Approximate values: calculated results with some random noise added.

The predicted segregation energy from bulk GaAs for In₀.₂₅Ga₀.₇₅As on (001) GaAs with Se substitution for As at the interface (sheet concentration of 0.78×10¹⁴ atoms/cm²), using approximate r2SCAN, is -0.2 eV.
Within approximate r²SCAN+rVV10, the W_sep for ScNi₂(110) [Fd3̄m] deposited on CrB(111) [Cmcm] comes to about 4.82 J m⁻².
With exchange and correlation described by approximate r2SCAN, the rigid work of separation for HfO₂ with a crystalline Zr₃ScC₄ metal gate (remark: a learned potential made the glass) is 3.49 J m⁻².
For F(O)-Vac(Zr) in monoclinic ZrO₂ (P2₁/c) (remark: the host may rearrange around F_O–v_Zr(0); F_O–v_Zr can rearrange into a lower defect), the (3-/0) charge transition level below the CBM at the approximate HSE06 level of theory is about 3.83 eV.
With exchange and correlation described by approximate r2SCAN, the segregation energy from bulk GaN for an interstitial fluorine atom at the interface of In₀.₂₅Ga₀.₇₅N grown on (0001)-oriented GaN (sheet concentration of 0.95×10¹⁴ atoms/cm²) is -0.59 eV.
The value we adopt for the approximate HSE06 binding energy Eb for neutral pair from neutral constituents (positive = bound) of W(In)-Oᵢ in InGaZnO₄ (P2/m, chemically ordered alloy) (remark: the host may rearrange around W_In–O_i(0)) is 2.2 eV.
For the dopant segregation energy referenced to the bulk of the Ga-for-Si substitution in layer 4 of a-Ti₀.₃₃(Si,Ge)0.67/Si₀.₅Ge₀.₅ interface sample 2 (site 1, NN: 1 Ge + 3 Si), approximate r²SCAN (VASP, unrelaxed, k points: 4) yields 0.03 eV.
The short answer is that the approximate HSE06 migration barrier in the (0 0 1) plane for Vac(N)-mediated O(N) diffusion in wurtzite AlN (2+ charge state) (remark: The guest and the vacancy have formal charges of one sign, so they may repel, and be kept together only by the definition) is 4.45 eV.
Next is W(Hf)-Oᵢ in HfZrO₄ (Pc, chemically ordered alloy), where approximate HSE06 puts the binding energy Eb for neutral pair from neutral constituents (positive = bound) at 3.24 eV.
According to approximate PBE0, the binding energy Eb for Hf(Ga)⁺ + N(O)⁰ ⇌ (Hf(Ga)–N(O))⁺ (positive = bound) for Hf(Ga)-N(O) in beta-Ga₂O₃ equals about -0.39 eV.
Note on Vac(Al)-Vac(N) in wurtzite AlN (P6₃mc) (remark: at or just beyond a band edge in HSE06): (3-/2-) charge transition level below the CBM with approximate HSE06 is -0.12 eV.
As for BiTi₈O₇(010) [Cmmm] deposited on Ti₂AlC(0001) [P6₃/mmc], the W_sep with approximate r²SCAN+rVV10 comes out at about 3.18 J m⁻².
We consider F on O's site next to a vacancy of Ti in rutile TiO2 (P42/mnm) (remark: sensitive to the host's soft mode; F_O–v_Ti(+2) can rearrange into a lower defect; the host may rearrange around F_O–v_Ti(+2); a lower state of F_O–v_Ti(+2) may be missing; F_O–v_Ti can rearrange into a lower defect; the host may rearrange around v_Ti(0)), for which the approximate HSE06 binding energy Eb for Fermi level at the host's own trapped hole's level (positive = bound) is 0.09 eV.
Approximate HSE06 puts the metastable (-/0) charge transition level above the VBM for Vac(Zn)-Vac(Zn) in cubic ZnSe (remark: v_Zn–v_Zn(0) can rearrange into a lower defect; the host may rearrange around v_Zn–v_Zn(0); v_Zn–v_Zn can rearrange into a lower defect) at 1.23 eV.
